Rough figures, taken from calculations and perturbed at random

alpha-Al2O3 (R-3c), Si_Al-V_Al pair | approximate HSE06 (remark: Si_Al–v_Al can rearrange into a lower defect; v_Al can rearrange into a lower defect) | energy lowering upon pairing, Si_Al(+1) + v_Al(-2) → Si_Al–v_Al(-1): 1.58 eV
rock-salt MgO, single N atom replacing O with Na on the Mg sublattice as its nearest neighbour | approximate HSE06 | binding energy for N_O(-1) + Na_Mg(-1) → N_O–Na_Mg(-2): -0.91 eV
zinc-blende SiGe (F-43m), complex of P on the Si site and an extra, interstitial H atom, an ordered alloy | approximate HSE06 (remark: P_Si(+1) can rearrange into a lower defect) | binding energy with pair and constituents neutral: 1.35 eV
zinc-blende InP, vacant In site next to a vacant P site | approximate HSE06 | location of ε(0/-2) above the valence band edge: 1.43 eV
wurtzite GaN (P63mc), substitutional In on the Ga site and a vacancy left by a missing Ga atom on neighbouring sites | approximate HSE06 (remark: In_Ga–v_Ga can rearrange into a lower defect) | neutral complex dissociation energy: 0.08 eV
α-quartz SiO2, H_i defect adjacent to one As atom in place of a host Si atom | approximate HSE06 | transition level below conduction band (0/-2): 1.2 eV
cubic CdTe, one Cl atom in place of a host Te atom as a nearest neighbour of Ga on the Cd sublattice | approximate HSE06 | energy lowering upon pairing, Cl_Te(+1) + Ga_Cd(+1) → Cl_Te–Ga_Cd(+2): 0.1 eV
diamond cubic Si (Fd-3m), complex of arsenic replacing a silicon atom and a carbon atom at an interstitial site | approximate HSE06 | charge-conserving binding energy for As_Si(+1) + C_i(0) → As_Si–C_i(+1): 0.19 eV
baddeleyite (ZrO2), complex of a chlorine atom occupying an oxygen site and fluorine on the oxygen site | approximate HSE06 | binding energy (positive if they attract) (Fermi level at mid-gap): -0.23 eV
zinc-blende GaAs, Mg at a site normally held by Ga immediately neighbouring the V_As defect | approximate HSE06 (remark: v_As can rearrange into a lower defect) | binding energy (positive if they attract) (Mg_Ga(-1) + v_As(-1) → Mg_Ga–v_As(-2)): 0.34 eV
h-BN (P63/mmc), Si on the B site | approximate HSE06 | transition level above valence band (0/-1): 4.89 eV
CaF2 (Fm-3m), V_Ca-F_i pair | approximate HSE06 (remark: v_Ca–F_i(-3) may not be converged) | ε(-2/-3) above the valence band maximum: 2.86 eV
rutile GeO2, La on interstitial sites with charge +3 | approximate r2SCAN (remark: r2SCAN's barrier changed by -0.31 eV from the smaller supercell to the larger, so it may not be converged in the cell's size; In r2SCAN a form with the displaced host atom further from the guest, or the host further rearranged, lies up to 0.1 eV below the lowest compact form) | kinetic barrier to long-range diffusion (in all three dimensions): 1.96 eV
tungstenite (WS2) (P63/mmc), Re on W's site next to a vacancy of S | approximate HSE06 (remark: the donor level of Re_W is probably too deep) | pair binding energy at total charge +1: -0.21 eV
bixbyite In2O3 (Ia-3), Ti on In's site next to interstitial O | approximate HSE06 | binding energy (positive if they attract) (Ti_In(+1) + O_i(0) → Ti_In–O_i(+1)): 0.84 eV
Y2O3 (Ia-3), N(O) diffusing via V(O) with charge +1, bixbyite | approximate HSE06 | kinetic barrier to long-range diffusion (in all three dimensions): 1.65 eV
diamond, As on C's site next to Si on C's site | approximate HSE06 | binding energy (positive if they attract) (Fermi level at the valence band's top): -2.11 eV
ZnTe, interstitial Ga atom in the +1 charge state, zinc-blende | approximate r2SCAN | energy barrier for diffusion (excluding formation) (in all three dimensions): 1.58 eV
monoclinic HfO2, Ba_Hf-V_O complex | approximate HSE06 | depth of the -2/-3 level below the CBM: 0.16 eV
HfZrO4 (Pc), nearest-neighbour pair of substitutional C on the O site and Sr on the Hf sublattice, an ordered alloy | approximate HSE06 | -1/-2 thermodynamic level below the CBM: 2.41 eV
zinc-blende GaP, Zn in place of one Ga atom next to the Ga vacancy | approximate HSE06 (remark: Zn_Ga–v_Ga can rearrange into a lower defect; v_Ga can rearrange into a lower defect) | binding energy (positive if they attract) (Zn_Ga(-1) + v_Ga(-2) → Zn_Ga–v_Ga(-3)): -0.83 eV
hafnon, HfSiO4, +2 state of interstitially diffusing Pt | approximate HSE06 | activation energy for migration (along [0 0 1]): 1.18 eV
SnO2, Li in interstitial configuration, q = +1, rutile | approximate r2SCAN | migration enthalpy (along [0 0 1]): 0.05 eV
Si3N4, diffusing Sb interstitials in charge state +1, β-phase | approximate r2SCAN | kinetic barrier to long-range diffusion (along [0 0 1]): 0.16 eV
β-Ga2O3 (C2/m), vacant O site as a nearest neighbour of Ca substituting for Ga | approximate HSE06 | transition level for +3/+2 relative to the VBM: -0.14 eV
crystalline InGaZnO4, with Ga and Zn ordered in rows, complex of Ga on the Zn site and a Zn atom occupying a Ga site | approximate HSE06 | binding energy of the complex formed via Ga_Zn(+1) + Zn_Ga(0) → Ga_Zn–Zn_Ga(+1): 0.04 eV
3C-SiC, P_Si–V_Si pair, q = +1 | approximate r2SCAN (remark: In r2SCAN the search met a form with two or more host atoms on other elements' sites, 3.4 eV under the path's top; The program warned of excitonic_instability at the lowest form or on the highest hop, so an electronic state may not be the lowest; At the highest saddle the closed shell isn't the lowest electronic state; If the spin changes on the way, to 2 unpaired electrons, the barrier in r2SCAN could be as low as 5.68 eV; If the spin changes on the way, to 2 unpaired electrons, the barrier in HSE06 could be as low as 6.40 eV) | migration barrier (in all three dimensions): 6.54 eV
hexagonal La2O3 (P-3m1), nearest-neighbor pair of silicon substituting for lanthanum and substitutional fluorine on the oxygen sublattice | approximate HSE06 (remark: some electrons of F_O–Si_La(-5) may be the host's own; F_O–Si_La(-5) may not be converged; the host may rearrange around F_O–Si_La(-5)) | thermodynamic charge transition level (0/-5) from the valence band: 4.44 eV
2H-WSe2, O on Se's site next to interstitial H | approximate HSE06 | ε(0/-1) referenced to the valence band edge: 1.87 eV
w-AlN, Li on Al's site next to Zn on Al's site | approximate HSE06 | Fermi-level-dependent binding energy at the conduction band's bottom: -1.1 eV
rhombohedral LaAlO3, Mg_Al-N_O complex | approximate HSE06 | reaction energy gain for Mg_Al(-1) + N_O(+3) → Mg_Al–N_O(+2): 0.62 eV